Machine-learning estimates, not calculations

| formula | symmetry | system | theory | remark | result |
|---|---|---|---|---|---|
| beta-Ga2O3 | - | single Zn atom replacing Ga immediately neighbouring an interstitial Co atom | ML-predicted HSE06 | - | fixed-charge binding energy (q = 0) 0.68 eV |
| Hf0.5Zr0.5O2 in hafnia's polar orthorhombic form, with Hf and Zr in alternate (001) planes | - | complex of yttrium at a zirconium site and interstitial sodium | estimated HSE06 | - | reaction energy gain for Y_Zr(-1) + Na_i(-1) → Y_Zr–Na_i(-2) 0.1 eV |
| silicon | - | single Bi atom replacing Si next to Pd on the Si sublattice | ML-predicted HSE06 | - | binding energy of the complex formed via Bi_Si(+1) + Pd_Si(-1) → Bi_Si–Pd_Si(0) 0.57 eV |
| wurtzite ZnO | - | interstitial Zn beside a V_O vacancy | estimated HSE06 | shallow levels aren't counted | thermodynamic +4/+2 level above the valence band 0.42 eV |
| alpha-Al2O3 | R-3c | Ge on Al's site next to Sr on Al's site | surrogate HSE06 | - | binding energy associated with Ge_Al(+1) + Sr_Al(-1) → Ge_Al–Sr_Al(0) 0.71 eV |
| rock-salt ZrN | - | Li on the Zr site paired with a Zr vacancy | ML-estimated r2SCAN | - | migration energy 2.94 eV |
| In0.5Ga0.5As, with In and Ga in alternate (001) planes (the real alloy is mostly random) | - | O_As substitutional defect and C on the In sublattice on neighbouring sites | ML-predicted HSE06 | shallow levels aren't counted | transition level below conduction band (+2/+1) 0.35 eV |
| wurtzite GaN | - | Fe_Ga-Zr_Ga pair | ML-estimated HSE06 | - | binding energy (positive if they attract) (Fe_Ga(0) + Zr_Ga(+1) → Fe_Ga–Zr_Ga(+1)) 0.09 eV |
| α-quartz SiO2 | - | single Cu interstitial in the first coordination shell of substitutional Ca on the Si site | estimated HSE06 | - | binding energy (positive if they attract) (Ca_Si(0) + Cu_i(+1) → Ca_Si–Cu_i(+1)) 2.85 eV |
| wurtzite AlN | P63mc | nearest-neighbor pair of a Nb atom occupying an Al site and Na at an Al site | ML-estimated HSE06 | - | binding energy of the +1 complex 1.48 eV |
| monoclinic HfO2 | - | Lu_Hf-V_Hf complex | ML-predicted HSE06 | - | binding energy with the Fermi level at mid-gap -0.67 eV |
| zinc-blende BN | - | extra H atom between lattice sites with Cu on the B sublattice as its nearest neighbour | ML-predicted HSE06 | shallow levels aren't counted | position of the 0/-1 level above the VBM 1.9 eV |
| zinc-blende ZnSe | - | nearest-neighbor pair of Y at a Zn site and an Al atom occupying a Zn site | surrogate HSE06 | - | binding energy, neutral complex from neutral partners -0.27 eV |
| ZrO2 | - | Mo interstitial, q = +3, tetragonal | surrogate r2SCAN | - | long-range migration barrier 2.44 eV |
| 2H-WSe2 | - | nearest-neighbor pair of an extra, interstitial Se atom and a Nb atom occupying a W site | surrogate HSE06 | - | neutral complex dissociation energy 0.39 eV |
| zinc-blende GaAs | - | Mg_Ga-Nb_Ga pair | estimated HSE06 | - | binding energy (attraction positive) for Mg_Ga(-1) + Nb_Ga(+1) → Mg_Ga–Nb_Ga(0) 0.33 eV |
| B1 MgO | - | B_Mg-Nb_Mg complex | ML-estimated HSE06 | - | stabilization energy of the pair in B_Mg(+1) + Nb_Mg(+3) → B_Mg–Nb_Mg(+4) -0.15 eV |
| rutile (TiO2) | - | single C atom replacing O immediately neighbouring a single Hf atom replacing Ti | surrogate HSE06 | - | binding energy with pair and constituents neutral -0.15 eV |
| SiC | - | Re_C with a neighbouring V_C in charge state +1, 4H | surrogate r2SCAN | - | migration barrier 5.13 eV |
| hafnon (HfSiO4) | - | first-neighbour pair formed by Mg on the Si sublattice and substitutional Al on the Si site | ML-estimated HSE06 | - | equilibrium binding energy at mid-gap -0.75 eV |
| cubic Y2O3 | Ia-3 | Cl occupying one O site in the first coordination shell of Nb substituting for Y | ML-estimated HSE06 | shallow levels aren't counted | transition level above valence band (+2/+1) 3.65 eV |
| zinc-blende InP | - | interstitial C next to a single P atom replacing In | surrogate HSE06 | - | binding energy when E_F lies at the conduction band's bottom 2.13 eV |
| SnO2 | P42/mnm | Fe(i)^+4, rutile | estimated r2SCAN | - | migration barrier 1.21 eV |
| CdTe | - | -1 state of the Sc_Cd–V_Cd complex, zinc-blende | ML-HSE06 | - | migration energy 1.19 eV |